compound & symmetry & case & functional & remark & result \\
\hline
NaSbO$_{3}$/SrHfO$_{3}$ heterojunction, coherently strained to (001)-oriented BaSnO$_{3}$ & - & - & an ML model of a dielectric-dependent hybrid with spin–orbit coupling & this method failed a lab check & CBO (second layer relative to the first layer) 3.83 eV \\
orthorhombic Ba$_{2}$Ir$_{2}$Pa$_{2}$Sn$_{4}$Y$_{3}$ & Pmma & - & ML-DFT (r2SCAN) & - & shear modulus μ 30.7 GPa \\
orthorhombic HgP$_{2}$ & Pna2$_{1}$ & C dopant on a P site, growth conditions most conducive to defect formation & ML-r2SCAN with HSE06 band edges & further charges may be stable & formation energy for E$_{F}$ in the middle of the band gap 2.17 eV \\
Sc8Au & I4/mmm & - & ML-DFT (r2SCAN) & - & enthalpy of formation -0.12 eV atom⁻¹ \\
monoclinic AuGd$_{3}$In$_{7}$O$_{28}$Sc$_{8}$ & P2$_{1}$/m & - & ML-hybrid DFT (HSE06) & - & predicted energy band gap 1.88 eV \\
film of Cd(0001) on corundum-structured Al$_{2}$O$_{3}$(11$\bar{2}$0) & - & - & ML-r2SCAN+rVV10 with HSE06 band edges & - & Schottky barrier height for electrons 2.55 eV \\
In$_{x}$Al$_{1-x}$As (x = 0.125)/AlAs heterojunction, coherently strained to (110)-oriented InP & - & - & ML-HSE06 with spin–orbit coupling & this method failed a lab check & CBO (second layer relative to the first layer) -0.05 eV \\
tetragonal Au$_{5}$Ni$_{20}$Pd$_{3}$Pt$_{2}$ & P4/nmm & - & ML-DFT (r2SCAN) & - & electron-phonon resistivity at 300 K 5.9 μΩ·cm \\
SbY–HfO$_{2}$ interface & - & - & ML-DFT (r2SCAN) & a learned potential made the glass & unrelaxed W$_{sep}$ 1.96 J/m^2 \\
CuSb$_{2}$O$_{3}$Cl$_{2}$ homobilayer & - & - & ML-r2SCAN+rVV10 & this method failed a lab check & interlayer separation energy 0.288 J/m^2 \\
hexagonal aluminum & P6$_{3}$/mmc & Mn in dilute solid solution & ML-DFT (r2SCAN) & - & solution enthalpy referenced to the pure solute element -0.52 eV \\
triclinic La$_{4}$O$_{12}$Zr$_{3}$ & P1 & Ni dopant on a Zr site, growth conditions most conducive to defect formation & ML-r2SCAN with HSE06 band edges & further charges may be stable & formation energy for E$_{F}$ in the middle of the band gap 0.69 eV \\
a-SiO$_{2}$/(Sr,Zr)O$_{x}$/a-HfO$_{2}$ (Sr:Zr = 50:50 in the interlayer) & - & - & ML-DFT (r2SCAN) & a learned potential made the glass; this method failed a lab check; the HfO2 is largely crystalline & change in threshold voltage -0.695 V \\
monoclinic Al$_{2}$O$_{3}$·5H$_{2}$O & C2 & - & ML-r2SCAN+U+rVV10 & - & enthalpy of formation -1.65 eV atom⁻¹ \\
amorphous Zr oxynitride with 13% N & - & - & ML-DFT (r2SCAN) & a learned potential made the glass & static dielectric constant 25.8 \\
Ti$_{2}$Cu$_{3}$ deposited on ZnO(0001) & - & - & ML-DFT (r2SCAN) & - & interface energy E$_{int}$ -2.84 J/m^2 \\
InP$_{3}$ deposited on BeTe(001) & - & - & ML-r2SCAN with HSE06 band edges & this method failed a lab check & Schottky barrier height for electrons 1.80 eV \\
monoclinic H$_{3}$K$_{2}$PSn$_{2}$ (100) & C2 & from the bulk band edges & ML-r2SCAN+rVV10 & - & ionisation energy 3.50 eV \\
cubic nitrogen & Fd$\bar{3}$m & - & ML-DFT (r2SCAN) & - & electronic part of the relative permittivity (ε$_{el}$) 2.41 \\
tetragonal Bi$_{2}$LaPd & P4/nmm & - & ML-r2SCAN+rVV10 & - & shear modulus μ 24.4 GPa \\
AgTaO$_{3}$/PbTi$_{x}$Ge$_{1-x}$O$_{3}$ (x = 0.75) heterojunction, coherently strained to (001)-oriented LaScO$_{3}$ & - & - & an ML model of a dielectric-dependent hybrid with spin–orbit coupling & this method failed a lab check & CBO (second layer relative to the first layer) -0.35 eV \\
Rb2ScTiBe4O12 & P-4b2 & - & ML-r2SCAN+U, with HSE06's ε∞ & - & static relative permittivity 7.9 \\
Ba$_{0.54}$Hf$_{0.46}$O$_{x}$ glass & - & - & ML-r2SCAN with HSE06's shift & a learned potential made the glass; this method failed a lab check & predicted Tauc optical gap 5.00 eV \\
amorphous In97Zn3 oxide & - & - & ML-r2SCAN+rVV10 & a learned potential made the glass & density 6.88 g/cm^3 \\
Y-Mg-Si-O-N glass (cation ratio Y:Mg:Si = 36:33:31, N/(N+O) = 0.2) & - & - & ML-DFT (r2SCAN) & a learned potential made the glass & predicted electronic band gap taking tail states into account 3.32 eV \\
hexagonal MoP(10$\bar{1}$0)/Tb$_{2}$InC(0001) [P6$_{3}$/mmc] stack & - & - & ML-r2SCAN+rVV10 & this method failed a lab check & work of interfacial separation 3.65 J/m^2 \\
orthorhombic MnPtRuTa & Pmmm & Ta_Pt–Pt_Ta double antisite, charge: 0 & ML-DFT (r2SCAN) & - & site-exchange energy for two neighboring atoms 1.06 eV \\
monoclinic Lu$_{3}$NO$_{16}$Zn$_{8}$ & C2/c & - & ML-r2SCAN and PBEsol+U & - & static relative permittivity 13.2 \\
monoclinic Li$_{7}$Mn$_{20}$O$_{40}$ & Cm & - & ML-DFT (r2SCAN) & - & effective hole mass 10.6 mₑ \\
Mg2Ag & I4/mmm & neutral Ag vacancy, Ag-rich & ML-DFT (r2SCAN) & - & formation energy E$_{f}$ 0.91 eV \\
CaCu3Co4O12 & Im-3 & Co and Cu on each other's sites, charge: 0 & ML-r2SCAN+U & - & site-exchange energy for two neighboring atoms 0.45 eV \\
orthorhombic Au$_{3}$NbTe$_{4}$ & Fmm2 & - & ML-DFT (r2SCAN) & without LO-TO splitting & ω$_{max}$(Γ) 231 cm^-1 \\